{"compound": "MnHfO4", "space_group": "Pmma", "method": "ML-r²SCAN+U", "vib. free energy (298 K) [meV atom⁻¹]": 51}
{"compound": "KCoP3O9", "space_group": "P-6c2", "method": "ML-r²SCAN+U", "vib. free energy (298 K) [meV atom⁻¹]": 67}